Estimates, from a fitted model

ML-estimated formation enthalpy [eV/atom]:
Sn0.97Si0.03O2, -2.01
V2O (vanadium oxide), -1.47
VHg intermetallic, 0.11
thallic bromide, -0.58
Ba2Lu2O11Te2, -2.64
HO4Tb2Y, -3.38
MnBe2O4 (manganese beryllium oxide), -2.56
K6Nd2CuBr14, -1.90
disodium hexafluoroiridate, -2.31
K4IrO4 (potassium iridium oxide), -1.44
V2Sn5 intermetallic, -0.08
ZrGa0.738C0.082, -0.70
GaNa, -0.17
LiSn3, -0.22
Nd2Mn2O7 (neodymium manganese oxide), -2.88
silver monohydride, 0.19
ClLa2NaO5Te, -2.69
Gd2Dy2S2CF4, -3.11
ZrCu2 intermetallic, -0.17
Ti0.89Al0.11, -0.13
Br3CCl4SrZn, -1.36
EuBi2, -0.75
AlBaCFO4, -2.97
Rb2C2N4, -0.28